## AuHg2InS4 [P-1], (-121) surface plane
ML-r2SCAN results
ionization energy: 6.0 eV